Values estimated by a neural network for known or invented materials

We ran ML-r2SCAN on MgAl3SiP5 (C2221) and found that its estimated direct band gap is 1.92 eV.